Estimated by a model fitted to DFT

Within estimated HSE06, a complex of an As atom occupying a Zn lattice site and a P atom occupying an O lattice site in zinc oxide (ZnO) is found to have a binding energy of the complex ((As_Zn–P_O)^+ from As_Zn^2+ + P_O^-, energy released on pairing) of 1.98 eV.
Within surrogate HSE06, Li on Mg's site next to Zr on Mg's site in MgO (Fm-3m) is found to have a binding energy of the complex (EF at the VBM, energy released on pairing) of 0.61 eV.
Within estimated HSE06, a complex of a Mg atom occupying an In lattice site and a Si atom occupying a Zn lattice site in IGZO (InGaZnO4) (P2/m, #10) (ordered alloy structure) is found to have a binding energy of the complex ((Mg_In–Si_Zn)^+ from Mg_In^- + Si_Zn^2+, energy released on pairing) of 0.65 eV.
C on O's site next to interstitial Cr in HfO2 (Pca21) was studied in estimated HSE06 (remark: shallow levels aren't counted), where its (2+/+) charge transition level above the VBM equals 2.64 eV.
Within ML-HSE06, Be on Al's site next to interstitial Fe in zinc-blende AlAs (F-43m) is found to have a binding energy of the complex ((Be_Al–Fe_i)^+ from Be_Al^- + Fe_i^2+, energy released on pairing) of 1.12 eV.
Within ML-HSE06, the S–vacancy pair moving on the N sublattice in orthorhombic disilicon dinitride oxide (neutral) is found to have a migration barrier of 4.99 eV.
Within ML-predicted r2SCAN, Ba migration by the interstitial mechanism in Si (Fd-3m) (diamond-cubic, charge +2) is found to have a migration barrier of 1.37 eV.
A complex of an Al atom occupying a Ga lattice site and a Si atom occupying an As lattice site in gallium arsenide (GaAs) was studied in ML-HSE06, where its binding energy of the complex (neutral defects, energy released on pairing) equals -0.09 eV.